# Learned estimates of DFT results for materials that may not exist (not first-principles results)

[an ML model of the study of adsorption in HSE06+D4 (starting from r2SCAN's structures)] Li3Fe8Cu4O3 in P-62m, (11-21) surface: adsorption energy of OH by HSE06+D4 = -1.4 eV
[ML-r2SCAN+rVV10 with HSE06 band edges] MgHgSn2As4 in I-4, Al on Sn's site, in the growth that favours it most (remark: further charges may be stable): formation energy with Fermi level in mid gap = 0.7 eV
[ML-r2SCAN+rVV10] SrTeS₃ in No. 186: predicted band gap = 1.1 eV
[ML-HSE06 with spin–orbit coupling] In0.4375Ga0.5625As0.1875P0.8125/GaAs0.6875P0.3125 on Zn0.625Cd0.375Se(001) (remark: this method failed a lab check): electron barrier from the first layer into the second = 0.0 eV
[ML-r²SCAN] Ga₆Si₃Ag₅B₃ in No. 129: plasma frequency = 4.5 eV
[ML-r2SCAN+U] NiIn₂O₄ spinel, (100) surface plane: ionization energy = 5.6 eV
[ML-r2SCAN+rVV10] PaS₂ in No. 14, (10-1) surface plane: ionization energy = 4.6 eV
[ML-r²SCAN] Al₃AuV₃ in No. 44: plasma frequency = 2.3 eV
[ML-r²SCAN] amorphous GeTeSe (atomic ratio Ge:Te:Se = 24:22:54) (remark: a learned potential made the glass): static dielectric constant = 11
[an ML model of a dielectric-dependent hybrid with spin–orbit coupling] junction between PbTiO₃ and SrHf₀.₂₅Sn₀.₇₅O₃, (001) orientation, at the in-plane lattice constant of KNbO₃ (remark: this method failed a lab check): electron barrier from the first layer into the second = 1.4 eV
[ML-r2SCAN+rVV10] SiAs (2L) (remark: this method failed a lab check): work of separation = 0.26 J/m²
[ML-r2SCAN+rVV10] B₂H₈CdCl₃N in No. 14: electron effective mass = 0.8 electron masses
[ML-HSE06] Li₂CuSbTe₂S₂ in No. 35 (remark: without LO-TO splitting): highest zone-center phonon = 388 cm⁻¹
[ML-r²SCAN] LiTh₄Zr in No. 2: bulk modulus = 48 GPa
[ML-r²SCAN] LaRu₂/3C-SiC (110) stack: interface energy = 1.2 J/m²
[ML-r2SCAN+rVV10] amorphous Ti₁₇.₆Al₁₁.₃Zr₆.₃O₆₄.₈ (remark: a learned potential made the glass): Young's modulus = 138 GPa
[ML-r²SCAN] LuReH₉ in No. 194: plasma frequency = 2.7 eV
[ML-r²SCAN] AlZn on amorphous ZrO2 (remark: a learned potential made the glass; this method failed a lab check): effective work function = 3.7 eV
[ML-r2SCAN+rVV10] Se₇H₁₁BrN₂OS in No. 5: electron effective mass = 1.0 electron masses
[ML-r²SCAN] Sr3CaN2Br2 in Cm, (201) surface: surface energy = 0.5 J/m²
[ML-r2SCAN+rVV10] Sb₂OSi₂ in No. 62: predicted band gap = 0.2 eV
[ML-HSE06] Li₃ZnO₃ in No. 136: electronic permittivity = 3.3
[ML-r2SCAN+rVV10] Fe (110)/single-layer phosphorene contact: unrelaxed work of separation = 3.9 J/m²
[an ML model of the study of a defect (r2SCAN+rVV10, against HSE06's band edges)] K₆Hf₅Ag₆S₁₆ in No. 21, S monovacancy (remark: further charges may be stable): defect's formation energy in mid-gap, under the growth that favours it = 2.6 eV